- Sr6Y9Cr3Ga2Sn13 (R3m, #160): ML-r²SCAN reflectance at 550 nm 45.3 %
- intermetallic Ba3MgSn12 (P4/mmm, #123): ML-r²SCAN reflectance at 550 nm 74.4 %
- Ca2SiSnSb2Ir2 (P-3m1): ML-r²SCAN reflectance at 550 nm 45.0 %
- intermetallic Mg17Al12 (I-43m, #217): ML-r²SCAN reflectance at 550 nm 85.7 %
- intermetallic La2Pt2Mg (P4/mbm, #127): ML-r²SCAN reflectance at 550 nm 45.5 %
- intermetallic LaZr2Nb2Sn (Fmmm, #69): ML-r²SCAN reflectance at 550 nm 55.4 %
- Zn3MgO (Pm-3m): ML-r²SCAN reflectance at 550 nm 67.3 %
- intermetallic HoIrAl (P-62m, #189): ML-r²SCAN reflectance at 550 nm 48.1 %
- intermetallic TiHfIrRh (P4mm, #99): ML-r²SCAN reflectance at 550 nm 41.1 %
- barium nickel antimonide (BaNi2Sb2) (P4/nmm, #129): ML-r²SCAN reflectance at 550 nm 35.4 %
- intermetallic CrPd2Pt3 (P-3m1, #164): ML-r²SCAN reflectance at 550 nm 68.9 %
- intermetallic Co2InGa8 (I-43m, #217): ML-r²SCAN reflectance at 550 nm 64.0 %
- LaPt2GaP (P4/nmm): ML-r²SCAN reflectance at 550 nm 40.3 %
- ruthenium barium germanide (RuBaGe) (Cmmm, #65): ML-r²SCAN reflectance at 550 nm 38.7 %
- NiRh2Bi6 (Cm): ML-r²SCAN reflectance at 550 nm 59.4 %
- In4As15P (P4/mmm, #123): ML-r²SCAN reflectance at 550 nm 63.6 %
- calcium palladium molybdenum arsenide (CaPdMoAs2) (I-4m2, #119): ML-r²SCAN reflectance at 550 nm 43.8 %
- intermetallic Ba3Ta2Fe (Pm, #6): ML-r²SCAN reflectance at 550 nm 46.8 %
- Nd6Mn3TeSe2 (C2/m, #12): ML-r2SCAN+rVV10 reflectance at 550 nm 40.0 %
- SrCuAl3 (I4mm): ML-r²SCAN reflectance at 550 nm 55.7 %
- Hf3Zr2Al (P4/mmm): ML-r²SCAN reflectance at 550 nm 56.7 %
- intermetallic Sr3Cu8Ni3Au8 (I4/mmm, #139): ML-r²SCAN reflectance at 550 nm 58.9 %
- NiAl6Si2 (P-62m): ML-r²SCAN reflectance at 550 nm 69.4 %
- tantalum nickel selenide (Ta2NiSe6) (C2/m, #12): ML-r2SCAN+rVV10 reflectance at 550 nm 35.5 %
- intermetallic LaNb6Sn6 (Amm2, #38): ML-r²SCAN reflectance at 550 nm 48.4 %
- intermetallic ZrCaNi2 (Amm2, #38): ML-r²SCAN reflectance at 550 nm 53.5 %
- intermetallic Mg4AlSn3 (P4/mmm, #123): ML-r²SCAN reflectance at 550 nm 74.9 %
- scandium hafnium nitride (ScHf5N4) (C2/m, #12): ML-r²SCAN reflectance at 550 nm 48.5 %
- Te3Mo10N6 (P-31m, #162): ML-r²SCAN reflectance at 550 nm 54.1 %
- Y2Pt5Si (R-3m): ML-r²SCAN reflectance at 550 nm 55.9 %
- iron cobalt boride (Fe4Co3B2) (I4_1/amd, #141): ML-r²SCAN reflectance at 550 nm 55.3 %
- PdRh4ZnAl2 (P4/mmm): ML-r²SCAN reflectance at 550 nm 57.7 %